Calculated results with some random noise added

approximate HSE06 run on zinc-blende ZnSe (space group F-43m), 1NN complex of a single H interstitial with one H atom in an interstitial position finished: binding energy of the +2 complex = -0.03 eV
approximate HSE06 run on fluorite CaF2, nearest-neighbour configuration of an interstitial H atom and an interstitial F atom finished: complex binding energy, F_i(-1) + H_i(-1) → F_i–H_i(-2) = -0.48 eV
approximate HSE06 run on bixbyite In2O3 (space group Ia-3), complex of substitutional Zr on the In sublattice and a H interstitial finished: binding energy for E_F pinned at the conduction band's bottom = -0.38 eV
approximate HSE06 run on silicon, nearest-neighbor pair of S substituting for Si and a B atom occupying a Si site finished: binding energy (positive if they attract) (B_Si(-1) + S_Si(+1) → B_Si–S_Si(0)) = 0.48 eV
approximate HSE06 run on HfZrO4 (space group Pc), Al_Hf-Sr_Hf complex, an ordered alloy finished: binding energy of the pair in charge state -3 = 0.44 eV
approximate HSE06 run on zinc-blende InP, nearest-neighbour pair of substitutional Cd on the In site and P on the In sublattice finished: pair binding energy for a Fermi level at the valence band's top = 1.12 eV
approximate HSE06 run on α-Al2O3 (space group R-3c), C on Al's site next to Zr on Al's site (remark: C_Al–Zr_Al(-3) has rearranged away from the named sites; the host may rearrange around C_Al–Zr_Al(-3); the host may rearrange around C_Al(-3)) finished: binding energy of the -3 complex = 2.98 eV
approximate HSE06 run on monoclinic HfO2, Nb_Hf-Zr_Hf pair finished: binding energy for all-neutral constituents = 0.22 eV
approximate HSE06 run on 4H-SiC (space group P63mc), P_Si-P_Si pair finished: reaction energy gain for P_Si(+1) + P_Si(+1) → P_Si–P_Si(+2) = -0.45 eV
approximate HSE06 run on wurtzite GaN, Zn_Ga-V_N pair finished: energy released by the reaction Zn_Ga(-1) + v_N(+3) → Zn_Ga–v_N(+2) = 2.16 eV
approximate HSE06 run on bulk 2H-MoS2, N_S-H_i complex finished: binding energy in the neutral charge state = 3.77 eV
approximate HSE06 run on wurtzite AlN, Hf replacing an Al atom paired with Zn replacing an Al atom finished: neutral complex dissociation energy = 5.41 eV
approximate HSE06 run on zinc-blende GaAs, substitutional magnesium on the gallium sublattice next to interstitial lithium finished: binding energy of the complex formed via Mg_Ga(-1) + Li_i(+1) → Mg_Ga–Li_i(0) = 0.33 eV
approximate HSE06 run on monoclinic ZrO2 (space group P21/c), Hf on Zr's site next to Y on Zr's site finished: pair binding energy for a Fermi level at mid-gap = 0.33 eV
approximate HSE06 run on β-Si3N4 (space group P63/m), B replacing a Si atom next to Hf on the Si site finished: binding energy of the pair in charge state -1 = 0.5 eV
approximate HSE06 run on β-Ga2O3, single Zr atom replacing Ga as a nearest neighbour of a single C atom replacing O (remark: C_O–Zr_Ga(+4) has rearranged away from the named sites; C_O–Zr_Ga(+4) may not be converged) finished: binding energy (positive if they attract) (C_O(+3) + Zr_Ga(+1) → C_O–Zr_Ga(+4)) = -0.98 eV
approximate HSE06 run on orthorhombic Si2N2O, complex of F at an O site and a vacancy on the N site (remark: F_O–v_N can rearrange into a lower defect; v_N(+3) can rearrange into a lower defect; v_N can rearrange into a lower defect) finished: binding energy (positive if they attract) (Fermi level at the valence band's top) = -1.45 eV
approximate HSE06 run on cubic BAs, H atom at an interstitial site beside a H atom at an interstitial site finished: stabilization energy of the pair in H_i(0) + H_i(0) → H_i–H_i(0) = 2.26 eV
approximate HSE06 run on zinc-blende SiGe (space group F-43m), Sn_Ge substitutional defect paired with F at an interstitial site at nearest-neighbour distance, an ordered alloy (remark: Sn_Ge(0) can rearrange into a lower defect; F_i can rearrange into a lower defect) finished: energy gain upon Sn_Ge(0) + F_i(-1) → Sn_Ge–F_i(-1) = 0.11 eV
approximate HSE06 run on alpha-quartz SiO2 (space group P3221), complex of F substituting for O and a missing O atom (remark: the host may rearrange around F_O(0)) finished: binding energy (positive if they attract) (F_O(0) + v_O(0) → F_O–v_O(0)) = 0.66 eV
approximate HSE06 run on cubic GaSb, missing antimony atom beside zinc substituting for gallium (remark: the host may rearrange around Zn_Ga–v_Sb(-2); v_Sb(-1) can rearrange into a lower defect; v_Sb can rearrange into a lower defect) finished: binding energy (positive if they attract) (Zn_Ga(-1) + v_Sb(-1) → Zn_Ga–v_Sb(-2)) = -0.08 eV
approximate HSE06 run on tetragonal SrTiO3 (space group I4/mcm), La on Sr's site next to a vacancy of O (remark: sensitive to the host's soft mode; the perfect host can distort, which the reference lacks) finished: binding energy for all-neutral constituents = 0.05 eV